ML-r2SCAN meta-GGA predicts that amorphous Co80Fe10Hf10 (remark: a learned potential made the glass; the modulus is about 15% above a fully relaxed glass's) has a modulus of elasticity of 154 GPa.
ML-r2SCAN meta-GGA predicts that glassy Co65Fe19P16 (remark: a learned potential made the glass; the modulus is about 15% above a fully relaxed glass's) has a modulus of elasticity of 159 GPa.
ML-r²SCAN+rVV10 gives C0.5H0.5 glass (1.646 g/cc) (remark: a learned potential made the glass) a modulus of elasticity of 77 GPa.
ML-r²SCAN+rVV10 gives Ca46Bi36S18 glass (remark: a learned potential made the glass) a modulus of elasticity of 36 GPa.
ML-r²SCAN+rVV10 gives Ta2O5-SiO2-TiO2 glass (molar ratio 65.3:26.4:8.3) (remark: a learned potential made the glass) a modulus of elasticity of 87 GPa.
ML-r²SCAN+rVV10 predicts that amorphous Hf69Zr23Ba8 oxide (remark: a learned potential made the glass) has a modulus of elasticity of 130 GPa.
ML-r²SCAN+rVV10 predicts that SnO2-ZnO-Al2O3-Ga2O3 glass (molar ratio 86.3:8.4:3.7:1.6) (remark: a learned potential made the glass) has a modulus of elasticity of 130 GPa.
ML-r²SCAN+rVV10 gives Si0.59B0.26Ba0.15O0.16N1.04 glass (remark: a learned potential made the glass) a modulus of elasticity of 136 GPa.